- BaSn0.5Zr0.5O3/LaInO3 interface, pseudomorphic on LaYO3(001): an ML model of a dielectric-dependent hybrid+SOC (remark: this method failed a lab check) band offset VBM(BaZr0.5Sn0.5O3) − VBM(LaInO3) -0.51 eV
- monoclinic C3H8O6B2Cd (space group #14): ML-r2SCAN+rVV10 hole effective mass mh* 6.2 m_e
- Zr5In4 (space group P63/mcm), (10-10) surface: ML-BEEF-vdW, on RPBE's structures H adsorption energy (BEEF-vdW) -1.07 eV
- triclinic SrIn2F8 (strontium indium fluoride) (space group #2): ML-r2SCAN+rVV10 incompressibility 83 GPa